Approximate values from a learned model for known or invented materials (not first-principles results):

## NaSmCr2O8 (Pbcn)
ML-r²SCAN results
hole mass: 5.4 m_e

## orthorhombic Y2Zr6Ti3Tl2O24 (Cmm2, No. 35)
ML-r²SCAN results
hole mass: 2.68 m_e

## SrTiBi2IrO9 (P-1)
ML-r²SCAN results
hole mass: 3.14 m_e

## FrRbNa2Ca2Cl8 (P21/m)
ML-r2SCAN+rVV10 results
hole mass: 5.1 m_e

## triclinic K4CeAgSe3Br15 (P-1, No. 2)
ML-r2SCAN+rVV10 results
hole mass: 6.0 m_e

## monoclinic AgInSi2As4 (P21/c, No. 14)
ML-HSE06 with spin-orbit coupling where it matters, averaged at 300 K, over all directions results
avg. m_h* at the HSE06 level: 0.35 m_e

## rhombohedral PdCeCoWO6 (R3m, No. 160)
ML-r2SCAN+U results
hole mass: 9.7 m_e

## NH4MnAs3Se6 (R3)
ML-r²SCAN results
hole mass: 2.98 m_e